| crystal | method | remark | valence band offset E<sub>v</sub>(first layer) − E<sub>v</sub>(second layer) [eV] |
|---|---|---|---|
| β-Al0.5In0.5GaO3/β-Al1.25Ga0.75O3 on β-Al0.75In0.5Ga0.75O3(001) | an ML model of a dielectric-dependent hybrid with spin–orbit coupling | this method failed a lab check | 0.36 |
| junction between β-Al<sub>1.5</sub>In<sub>0.5</sub>O<sub>3</sub> and β-Al<sub>0.25</sub>In<sub>0.25</sub>Ga<sub>1.5</sub>O<sub>3</sub>, pseudomorphic on β-Ga<sub>2</sub>O<sub>3</sub>(010) | an ML model of a dielectric-dependent hybrid with spin–orbit coupling | this method failed a lab check | -0.25 |